Compound; Space group; Theory; Predicted band gap [eV]
KTlCaF4; I4mm; ML-HSE; 5.53